Surrogate-model predictions

- monoclinic ZrO2 (P2_1/c), Cl_i–F_O center: ML-HSE06 complex binding energy for F_O^× + Cl_i′ ⇌ (F_O–Cl_i)′ (isolated defects minus complex) 0.54 eV
- AlAs, N–vacancy pair moving on the As sublattice, q=-3: surrogate r2SCAN migration barrier 2.73 eV
- bulk 2H-WS2 (P6_3/mmc), interstitial Mo (Mo_i) diffusion, q=+2: estimated HSE06 migration barrier 1.22 eV
- polar orthorhombic HfO2 (Pca2_1), H_i–Cu_i center: ML-HSE06 complex binding energy for neutral pair from neutral constituents (isolated defects minus complex) 3.14 eV
- AlN, Co_i–Mn_Al center: ML-predicted HSE06 complex binding energy for Mn_Al^• + Co_i^•• ⇌ (Mn_Al–Co_i)^••• (isolated defects minus complex) -0.38 eV
- monoclinic Ga2O3, Mo_Ga–Ga_O center: ML-HSE06 complex binding energy for EF at midgap (isolated defects minus complex) -0.04 eV
- GaN, Mn_Ga–Fe_Ga center: estimated HSE06 complex binding energy for neutral pair from neutral constituents (isolated defects minus complex) 0.22 eV
- GaAs, C_i–B_Ga center: ML-HSE06 complex binding energy for B_Ga^× + C_i′ ⇌ (B_Ga–C_i)′ (isolated defects minus complex) 0.81 eV
- SiC (F-43m), Nb migration by the vacancy mechanism, 3C, on C's site, paired with a vacancy of C, charge 0: surrogate HSE06 migration barrier 5.77 eV
- InGaZnO4 (P2/m), Si_Zn–Hf_In center, ordered alloy: ML-estimated HSE06 complex binding energy for neutral pair from neutral constituents (isolated defects minus complex) -0.39 eV
- C (Fd-3m), Co_i–As_C center: ML-HSE06 complex binding energy for EF at the VBM (isolated defects minus complex) -1.46 eV
- TiO2 (P42/mnm), Se migration by the interstitial mechanism, rutile, charge +2: estimated r2SCAN migration barrier 1.18 eV
- corundum (Al2O3), Mg_Al–Be_Al center: ML-HSE06 complex binding energy for neutral pair from neutral constituents (isolated defects minus complex) 0.88 eV
- zincblende boron nitride, substitutional Ca impurity at the B site adjacent to a substitutional Zn impurity at the B site: estimated HSE06 complex binding energy for Ca_B^× + Zn_B^× ⇌ (Ca_B–Zn_B)^× (isolated defects minus complex) 0.91 eV
- ordered Hf0.5Zr0.5O2 (Pc), V_O–Li_Hf center, ordered alloy: ML-HSE06 complex binding energy for EF at the CBM (isolated defects minus complex) -0.55 eV
- 2H-MoS2 (P63/mmc), Mg on Mo's site next to Sc on Mo's site: ML-HSE06 (remark: shallow levels aren't counted) (2−/3−) thermodynamic transition level below the conduction band edge 0.08 eV
- Ge, Ta–vacancy pair moving on the Ge sublattice, q=-1: ML-r2SCAN migration barrier 1.68 eV
- cassiterite (SnO2), Nb_Sn–Mg_Sn center: ML-HSE06 complex binding energy for Mg_Sn′′ + Nb_Sn^• ⇌ (Mg_Sn–Nb_Sn)′ (isolated defects minus complex) 1.39 eV
- sphalerite (ZnS), Nb_Zn–As_Zn center: ML-estimated HSE06 (remark: shallow levels aren't counted) (2+/0) thermodynamic transition level above the valence band edge 1.66 eV
- hexagonal La2O3 (P-3m1), interstitial S (S_i) diffusion, q=0: surrogate HSE06 migration barrier 0.96 eV
- sinoite (Si2N2O), K_Si–Al_Si center: ML-HSE06 (remark: shallow levels aren't counted) (3−/4−) thermodynamic transition level below the conduction band edge 2.61 eV
- zincblende Si0.5Ge0.5, Sb_Si–Mg_Si center, ordered alloy: ML-predicted HSE06 (remark: shallow levels aren't counted) (0/−) thermodynamic transition level above the valence band edge 0.11 eV
- InP, Cu_i–Na_In center: estimated HSE06 complex binding energy for Na_In′ + Cu_i^• ⇌ (Na_In–Cu_i)^× (isolated defects minus complex) 0.77 eV
- alpha-stannous oxide, substitutional In impurity at the Sn site adjacent to a substitutional Re impurity at the Sn site: estimated HSE06 (remark: shallow levels aren't counted) (2+/+) thermodynamic transition level below the conduction band edge 0.25 eV
- zinc-blende GaP (F-43m), Sb on Ga's site next to Zn on Ga's site: surrogate HSE06 complex binding energy for EF at the CBM (isolated defects minus complex) 0.12 eV
- Sc2O3 (Ia-3), W migration by the interstitial mechanism, bixbyite, charge +3: ML-HSE06 migration barrier 2.48 eV
- Si, Ti_Si–Te_Si center: estimated HSE06 complex binding energy for Te_Si^• + Ti_Si^× ⇌ (Te_Si–Ti_Si)^• (isolated defects minus complex) 0.57 eV
- orthorhombic YF3 (Pnma), interstitial Br (Br_i) diffusion, q=+1: surrogate r2SCAN migration barrier 0.95 eV
- ZrSiO4 (I4_1/amd), Ta_Si–Cu_Si center: ML-predicted HSE06 (remark: shallow levels aren't counted) (0/−) thermodynamic transition level above the valence band edge 2.04 eV